{"compound": "CoZnAs", "space_group": "No. 129", "method": "ML-r²SCAN", "visible light transmission (VLT) through a 10 nm film [%]": 31.6}
{"compound": "Sc3GaC", "space_group": "C2/m", "method": "ML-r²SCAN", "visible light transmission (VLT) through a 10 nm film [%]": 28.4}
{"compound": "Sc3Mn2Pd", "space_group": "No. 123", "method": "ML-r²SCAN", "visible light transmission (VLT) through a 10 nm film [%]": 41.9}
{"compound": "Sc4GeSe2", "space_group": "Cmcm", "method": "ML-r²SCAN", "visible light transmission (VLT) through a 10 nm film [%]": 39.0}
{"compound": "Hf2Zr3Mn5Al10Fe10Ir10", "space_group": "No. 2", "method": "ML-r²SCAN", "visible light transmission (VLT) through a 10 nm film [%]": 21.7}
{"compound": "SrCu3In5", "space_group": "Cmcm", "method": "ML-r²SCAN", "visible light transmission (VLT) through a 10 nm film [%]": 17.7}
{"compound": "Yb2Co3AuSb4", "space_group": "No. 115", "method": "ML-r²SCAN", "visible light transmission (VLT) through a 10 nm film [%]": 35.1}
{"compound": "HfMg20In12Au3", "space_group": "P2/m", "method": "ML-r²SCAN", "visible light transmission (VLT) through a 10 nm film [%]": 16.0}